Estimates, from a fitted model

Columns: ML-estimated lowest direct gap [electronvolts]; ML-estimated energy gap [eV]; ML-estimated bulk modulus B [GPa]
SrCu3Si4O12 | 3.11 2.94 100
CdSmCu0.99Ag0.01Se3 | 1.96 1.71 53
Ge0.49Sn0.51S | 1.46 1.37 40
europium thallium tin selenide (Eu3Tl2Sn2Se8) | 1.60 1.45 30
nickel cobalt oxide (Ni0.8Co0.2O) | 3.52 3.55 190
lanthanum bismuth sulfide (La1.2Bi0.8S3) | 1.68 1.22 60
lithium terbium bromide (Li3TbBr6) | 5.26 5.32 21
SnSe0.76S0.24 | 1.03 0.91 34
RbYbHgSe2S | 1.36 1.89 32
barium aluminum selenide (BaAl2Se4) | 3.94 4.19 32
CsBaAsO4 | 6.09 5.32 45
NaErSb2Se6 [P21/c] | 1.36 1.11 34
Hg3Te1.98Se0.02Cl2 | 2.80 2.61 25
tin indium sulfide (Sn0.9In0.1S) | 1.29 1.10 33
barium palladium oxide (BaPdO3) | 2.70 1.74 90
cadmium bismuth selenide (CdBi2Se4) | 0.92 0.63 46
potassium palladium cesium sulfide (KPdCsS3) | 2.17 1.71 21
rubidium lutetium oxide (Rb2LuO3) | 3.99 3.74 61
calcium beryllium zinc arsenide (CaBe2Zn6As6) | 1.31 1.10 69
SnGeSeS | 1.16 1.09 39
Mg9Sb2P4 | 2.02 1.02 50
SrLuAgTe3 | 1.57 1.46 40
Mn5N12O12 | 2.65 2.78 34
Sn0.5Ge0.5S | 1.46 1.37 40